Estimated by a model fitted to DFT

## wurtzite GaN [P63mc], Ca on Ga's site next to interstitial K
ML-estimated HSE06 results
complex binding energy for total charge 0: 0.64 eV

## InGaZnO4 [P2/m], Sc on the In sublattice paired with a vacancy on the Ga sublattice at nearest-neighbour distance, an ordered alloy
ML-estimated HSE06 results
defect-pair binding energy for Sc_In(0) + v_Ga(-2) → Sc_In–v_Ga(-2): 0.09 eV

## wurtzite AlN, Hf_Al-Mn_Al pair
surrogate HSE06 results
binding energy (Fermi level at the valence band's top): -1.06 eV

## cubic In2O3, interstitial vanadium complexed with interstitial Na
estimated HSE results
E_b ((Na_i-vanadium_i) (q = +2) from Na_i (q = +1) + vanadium_i (q = +1), > 0 is attractive): -0.18 eV

## cubic BN, K_B-Li_B pair
ML-estimated HSE06 results
association energy for K_B(0) + Li_B(-1) → K_B–Li_B(-1): 2.32 eV

## 4H-SiC [P63mc], Si-on-C substitution and the Fe_i defect side by side
estimated HSE06 results
binding energy, neutral complex from neutral partners: 0.35 eV

## α-quartz SiO2, Be atom occupying a Si site next to a vacant Si site
surrogate HSE06 results
binding energy when E_F lies at mid-gap: 1.24 eV

## hexagonal La2O3, W at a La site next to Y on the La site
ML-predicted HSE06 results
pair binding energy for a Fermi level at the conduction band's bottom: 0.01 eV

## β-Ga2O3, Al_Ga substitutional defect adjacent to Ba at a site normally held by Ga
ML-estimated HSE06 results
binding energy, neutral complex from neutral partners: 0.2 eV

## wurtzite BeO, interstitial Fe next to interstitial Fe
ML-predicted HSE06 results
E_B (neutral): 0.8 eV

## baddeleyite (ZrO2), germanium at a zirconium site paired with zinc at a zirconium site
ML-predicted HSE06 results
binding energy (positive if they attract) (Ge_Zr(0) + Zn_Zr(-2) → Ge_Zr–Zn_Zr(-2)): 0.34 eV

## hafnon, HfSiO4, Mg replacing a Si atom beside Mg replacing a Hf atom
ML-HSE06 results
binding energy in the neutral charge state: 1.65 eV